Rough figures, taken from calculations and perturbed at random.

Approximate r²SCAN puts the interfacial segregation energy relative to bulk Si0.5Ge0.5 for Si0.5Ge0.5 on (001) Si with In substitution for either Ge or Si at the interface (0.84×10¹⁴ per cm²) (remark: the alloy is an ordered stand-in) at about 0.06 eV.
Question: For W migration by the interstitial mechanism in SnO2 (P42/mnm, rutile, charge +6) (remark: r2SCAN's barrier changed by -0.32 eV from the smaller supercell to the larger, so it may not be converged in the cell's size; In r2SCAN another form that isn't compact lies up to 0.2 eV below the one that the barrier counts from; The lowest form's or the saddle's largest moves, in the smaller cell and then in HSE06, add up to over 0.8 Å, so HSE06's value is less sure), what is the migration barrier within the (0 0 1) plane in approximate r²SCAN? Answer: 1.85 eV.
Property: pairing energy (n-type limit, E_F = E_c, > 0 is attractive); system: S on Si's site next to Te on Si's site in diamond cubic Si (Fd-3m); approximate HSE value: 2.2 eV.
The table lists the approximate HSE pairing energy (neutral pair from neutral constituents, > 0 is attractive) for the vacancy–vacancy complex (V_Hf–V_O) in baddeleyite-type HfO2 (remark: the host may rearrange around v_Hf–v_O(0); the host may rearrange around v_Hf(0)) as about 6.7 eV.
For a SrGd2O4(100) (Pnma)/BaNiF6(11-20) (R-3m) stack, the approximate r2SCAN+rVV10 interface separation energy is 0.65 J/m2.
Checked the approximate HSE interfacial segregation energy relative to bulk Si0.5Ge0.5 for the oxygen interstitial defect at the interface formed by Si0.5Ge0.5 on the (111) face of silicon (1.95×10¹⁴ per cm²) (remark: the alloy is an ordered stand-in) and got about 0.03 eV.
